Machine-learning estimates, not calculations

Compound; Method; Remark; Work per unit area to separate the interface into two free surfaces [J m⁻²]
CuAl(11-2)/RuO2(100) interface; ML-predicted r²SCAN+rVV10; -; 3.02
SrPd2(100)/ZnSb(100) interface; ML-predicted r²SCAN+rVV10; this method failed a lab check: work of separation; 1.93
LaCuO2(01-12)/KPrO2(0001) interface; ML-predicted r²SCAN+rVV10; -; 0.66
Ti3AlN(110)/AgAlS2(101) interface; ML-predicted r²SCAN+rVV10; this method failed a lab check: work of separation; 2.91
P63/m Nb3Se4(11-20) on Pm-3m LaPb3(111); ML-predicted r²SCAN+rVV10; -; 0.87
SnSe(010) [Cmcm]/Ba2SnO4(001) interface; ML-predicted r²SCAN+rVV10; -; 0.67
Y4C5(010)/Cr3Si(111) interface; ML-predicted r²SCAN+rVV10; -; 4.64
V(100)/Hf2Si(101) interface; ML-predicted r²SCAN+rVV10; -; 3.74